Estimated by a model fitted to DFT

Compound; Method; Remark; Ideal work of separation [J/m^2]
α-cristobalite-structured SiO₂ (001)–Fe (110) interface; ML-estimated r2SCAN+rVV10; this method failed a lab check: a work of adhesion's change between two substrates; 2.33
P63/mmc Tl(0001) on P4/mmm BaNb4O6(001); ML-estimated r2SCAN+rVV10; -; 0.85
face-centered cubic Au (100) on top of hexagonal NbSe₂ (0001); ML-estimated r2SCAN+rVV10; -; 1.25
CsCl-type YAg (111) on top of hexagonal AuSn (0001); ML-estimated r2SCAN+rVV10; -; 3.33
Pm-3n Cr3Si(100) on I4/m Ti4O5(100); ML-estimated r2SCAN+rVV10; -; 3.23
tetragonal AlInP₂ (100) [zincblende (110)] on top of orthorhombic perovskite LaCrO₃ (001); ML-estimated r2SCAN+rVV10; -; 2.1
pyrochlore Bi₂Ru₂O₇ (100) on top of monoclinic NbTe₂ (101̄); ML-estimated r2SCAN+rVV10; -; 0.57
P63/mmc Ti(0001) on P213 CoSi(111); ML-estimated r2SCAN+rVV10; -; 5.04
WC-type ZrTe (101̄0) on top of A15 Nb₃Te (100); ML-estimated r2SCAN+rVV10; -; 1.88
P63/mmc K3As(0001) on Pm-3m BaZrO3(100); ML-estimated r2SCAN+rVV10; -; 0.86
P63/mmc Zr2InN(10-10) on Pm-3m Ni3Si(100); ML-estimated r2SCAN+rVV10; -; 2.71
monoclinic Nb₂Se (001) on top of cubic BAs (110); ML-estimated r2SCAN+rVV10; this method failed a lab check: work of separation; 1.07